ML estimates for known or invented materials (not first-principles results)

Crystal; Symmetry; Functional; ε(0)
ordered Ba₀.₅Sr₀.₅CdOS; P3m1; ML-r2SCAN and HSE06; 10.7
Cs₃AcEr₂I₂Br₁₀; P1̄; ML-r2SCAN and r2SCAN+rVV10; 6.9
YbDyH₄IBrO₄; P2₁/m; ML-r2SCAN+rVV10 and HSE06; 10.0
Lu₂MgTe₄; Cm; ML-r2SCAN and r2SCAN+rVV10; 15.2
CuF2; Pbca; ML-r2SCAN and HSE06; 5.73
MgHCl; P4/nmm; ML-r²SCAN; 7.9
LiZrPdIn; P1̄; ML-r²SCAN; 27.9
NaLaAuBi; F4̄3m; ML-r2SCAN+rVV10; 39.6
Li2Mg2W2O9; P-3c1; ML-r²SCAN; 14.1
AgCdAlTe₃; I4̄2d; ML-r²SCAN; 10.1
Cs2MgAlCd2Te5; Pnma; ML-r2SCAN and r2SCAN+rVV10; 9.7
Bi₂HfTe₅; Cmc2₁; ML-r²SCAN; 44.0
CaSrZnWO₆; F4̄3m; ML-r2SCAN+U, with HSE06's ε∞; 39.0
Ga₃₅VN₃₆; P3m1; ML-r2SCANh; 9.8
Ge₂SiP₃; C2/m; ML-r²SCAN; 10.8
PtTa₂O₆; P4₂/mnm; ML-r2SCAN+U, with HSE06's ε∞; 29.6
SrAl₂P₂; P6₃/mmc; ML-HSE06; 13.0
half-Heusler LiCdSb; -; ML-r²SCAN; 19.3
BaHf₂GeTe₆; Pmn2₁; ML-HSEsol; 35.9
Sr₃In₂P₄; Pnma; ML-r2SCAN and r2SCAN+rVV10; 16.8
LaF3; P-3c1; ML-r2SCAN0; 14.6
Rb₂AgAuCl₆; I4/mmm; ML-r2SCAN and r2SCAN+rVV10; 12.9
Sm₂CdSe₄; Fd3̄m; ML-r2SCAN and r2SCAN+rVV10; 14.4
GdN; P6₃mc; ML-r²SCAN; 16.4